Estimates, from a fitted model

ML-estimated longitudinal velocity [km/s]
Ba0.92Ni4Sb1.7Sn10.3: 4.07
LuCuTe2: 3.28
TiCoGa: 5.8
NdC2Ni2 (I4/mmm): 5.7
K8Ca15.98Cu2.02Sb28: 3.56
Rb2SbTi(PO4)3: 5.2
MoC (molybdenum monocarbide): 8.7
Al2Ge3Ni3: 5.4